Within ML-r²SCAN+rVV10, SnS(100) [Pnma] deposited on Cu(111) [Fm-3m], coincidence cell 3 (remark: this method failed a lab check) is found to have a separation work of 1.12 J m-2.
Zr-doped hcp-Co at 650 K was studied in ML-r2SCAN, where its grain-boundary segregation free energy ΔG_seg equals -0.89 eV.
Sm_V in NbV₂P₄AuSe₆S₆ [C2] (in the growth that favours it most) was studied in ML-r²SCAN+rVV10 with HSE06 band edges (remark: further charges may be stable), where its midgap formation energy equals 1.66 eV.
Mg2Co3Si [R-3m] was studied in ML-r2SCAN, where its shear modulus G equals 78 GPa.